Zr2Pr2Ba2Se2S7 (space group P21212) by ML-r2SCAN => ion-clamped dielectric constant (r²SCAN) 7.13
AuLiF4 (space group C2/c), oxygen-on-fluorine substitution by ML-r2SCAN with HSE06 band edges (remark: further charges may be stable) => (+1/0) CTL above the VBM 0.83 eV
Co4Mn3ScSe12 (space group P4/mbm), interchange of one Co atom and one Mn atom, charge: 0 by ML-r2SCAN+rVV10 => E_f (close antisite pair) 0.32 eV
Fe8Mn4Y(1 1 0) surface (space group Fmm2) by ML-BEEF-vdW, on RPBE's structures => E_ads(H) from BEEF-vdW -0.68 eV